Approximate values from a learned model for real and hypothetical materials

Compound & Space group & Case & Theory & Remark & Result \\
\hline
aluminum vanadate (AlVO$_{4}$) & #12 & (40-1) face, from the bulk band edges & ML-r²SCAN & - & VBM depth below vacuum 7.80 eV \\
Mn$_{3}$AlSnSi$_{4}$ & #63 & (131) face & ML-r²SCAN & - & E$_{vac}$ − E$_{F}$ 4.41 eV \\
NbZn$_{3}$/H-terminated diamond(110) interface & - & - & ML-r²SCAN & - & interface energy E$_{int}$ 0.59 J m-2 \\
Ca4S2Br & R-3m & - & ML-r²SCAN+rVV10 & - & B$_{0}$ 33.9 GPa \\
NiPt$_{9}$In$_{2}$ & #123 & - & ML-r²SCAN & - & free-carrier plasma frequency 3.89 eV \\
MoB(001)/InF$_{3}$(01-12) contact & - & - & ML-r²SCAN+rVV10 with HSE06 band edges & this method failed a lab check & Φ$_{Bn}$ 0.88 eV \\
ZrNb$_{3}$Tc$_{4}$Ge$_{3}$ & #216 & - & ML-PBEsol & - & E$_{form}$ -0.38 eV atom⁻¹ \\
Cr$_{2}$AlC(0001)/DyNiSb(110) contact & - & - & ML-r²SCAN+rVV10 with HSE06 band edges & this method failed a lab check; 4f levels left out & Φ$_{Bn}$ 0.13 eV \\
Bi$_{6}$CdO$_{4}$(PO$_{4}$)$_{4}$ & #2 & - & ML-r²SCAN & - & clamped-ion dielectric permittivity ε(∞) 4.25 \\
glassy 45.5In$_{2}$O$_{3}$–37.4ZnO–17.1Al$_{2}$O$_{3}$ (mol%) & - & - & ML-r²SCAN+rVV10 & a learned potential made the glass & formation energy -2.04 eV atom⁻¹ \\
Ce3MnGaS7 & P63 & - & ML-r²SCAN & - & B$_{0}$ 56 GPa \\
silver gallium oxide (AgGaO$_{2}$) & #5 & neutral O vacancy defect, O-rich & ML-r²SCAN & - & defect formation enthalpy ΔH$_{f}$ 3.14 eV \\
calcium pyroantimonate (Ca$_{2}$Sb$_{2}$O$_{7}$) & #74 & Ca hopping between interstitial positions, ion charge: 2, path: the easiest & ML-r²SCAN on a learned potential's paths & - & diffusion energy barrier 0.71 eV \\
C$_{13}$H$_{15}$Cl$_{2}$NO & #4 & - & ML-r²SCAN+rVV10 & - & hole effective mass 10.1 m0 \\
Ba$_{5}$CaMg$_{3}$ & #193 & - & ML-r²SCAN & - & shear modulus of elasticity 7.5 GPa \\
Na$_{5}$B$_{2}$P$_{3}$O$_{13}$ & #4 & neutral O vacancy defect, O-rich & ML-r²SCAN & - & defect formation enthalpy ΔH$_{f}$ 4.48 eV \\